crystal & method & remark & result \\
\hline
GaAs$_{1-x}$Sb$_{x}$ (x = 0.5)/InP interface grown on InP(110) & ML-HSE06 with spin–orbit coupling & this method failed a lab check & conduction band offset of InP with respect to GaAs$_{0.5}$Sb$_{0.5}$ -0.15 eV \\
GaP/Al0.75Ga0.25As on Al0.125Ga0.875P(001) & ML-HSE06 with spin–orbit coupling & this method failed a lab check & conduction band offset of Al$_{0.75}$Ga$_{0.25}$As with respect to GaP -0.38 eV \\